Within ML-r2SCAN+rVV10, the TiN(100)–monolayer ZrSe2 interface is found to have an unrelaxed work of separation W_sep of 1.00 J/m2.

the Pd(100)–monolayer WSi2N4 interface was studied in ML-r2SCAN+rVV10, where its unrelaxed work of separation W_sep equals 0.71 J/m2.

Within ML-r2SCAN+rVV10, monolayer WSi2N4 on 1T-TaS2 is found to have an unrelaxed work of separation W_sep of 0.32 J/m2.

the Ti(11-20)–monolayer MoS2 interface was studied in ML-r2SCAN+rVV10, where its unrelaxed work of separation W_sep equals 4.64 J/m2.

Within ML-r2SCAN+rVV10, the Zn(10-10)–monolayer PtTe2 interface is found to have an unrelaxed work of separation W_sep of 0.53 J/m2.

monolayer MoSi2N4 on TiC(100) was studied in ML-r2SCAN+rVV10, where its unrelaxed work of separation W_sep equals 0.39 J/m2.

Within ML-r2SCAN+rVV10, the AuAl2(111)–monolayer PdSe2 interface is found to have an unrelaxed work of separation W_sep of 2.08 J/m2.

Within ML-r2SCAN+rVV10, the TiN(110)–monolayer MoSi2N4 interface is found to have an unrelaxed work of separation W_sep of 0.76 J/m2.